Learned estimates of DFT results for materials that may not exist

## Co4 Gd1 In1 [F-43m]
ML-DFT (r2SCAN) results
μ0M: 0.485 T

## Br1 Ca1 F1 [P4/nmm]
ML-DFT (r2SCAN) results
electronic polarizability: 5.72 Å³ per formula unit

## Ac3 Ca1 Co3 Si11 Sm1 [R3]
ML-DFT (r2SCAN) results
remark: 4f moments left out
logarithmic derivative of the magnetic moment with respect to volume: 4.79

## Mn1 Ru2 Sn1 [P4/mmm]
ML-DFT (r2SCAN) results
DOS at the Fermi level (SOC included): 0.456 per eV per atom